A fitted model's guesses for real and hypothetical materials (not first-principles results):

compound	space group	method	result
Cu8TeV5	F-43m	ML-r2SCAN meta-GGA	estimated band gap 0.00 eV
Y2Sn2Te	R-3m	ML-r2SCAN meta-GGA	bulk modulus 57 GPa
Ba2AlGeP	P21/m	ML-r²SCAN+rVV10	me* 0.47 m0
Rh3Se8/Si (001) Schottky contact, with P segregated at the interface	-	ML-r2SCAN meta-GGA	interface energy 0.42 J m⁻²